Every entry in this file is a machine-learned estimate of what the listed functional would return, not a calculated or measured result. Some random noise has been added.

The ML-estimated HSE06 prediction for the binding energy (positive if they attract) (between neutral defects) of interstitial C next to interstitial Cu in alpha-quartz GeO2 (P3121) is about 2.9 eV.
Next is W (110) on Pd2Si (11-21) (Fe2P type) with an amount of fluorine equivalent to 0.50 ML trapped beneath the film (remark: this method has passed no lab check, and failed one on pairs that react), where ML-estimated r2SCAN+rVV10 puts the relaxed separation energy per unit area at 1.3 J/m^2.
The ML-estimated r2SCAN value of the interfacial work of separation for Ag (111) bonded to HfO2 (001) (baddeleyite structure) with 6.3 atoms/nm² of boron in between (remark: not checked against measurements) is 0.5 J/m^2.
If ML-estimated r2SCAN is used for the interface between Cu (111) and MgB2 (10-11) (aluminium diboride type) containing chlorine at a coverage of 1/4 ML (remark: not checked against measurements), the resulting relaxed work of separation is 0.4 J/m^2.
Modelling the Pd (001)/ZrO2 (101) (tetragonal zirconia structure) interface with chlorine at 3/4 monolayer coverage (remark: this method failed a lab check: a work of adhesion's change between two substrates) with ML-estimated r2SCAN+rVV10, one finds that the relaxed separation work is about 0.59 J/m^2.
The pair binding energy (neutral defects, positive if bound) that ML-estimated HSE06 assigns to Mg on Si's site next to Nb on Si's site in zinc-blende SiGe (F-43m, an ordered alloy) is about 1.19 eV.
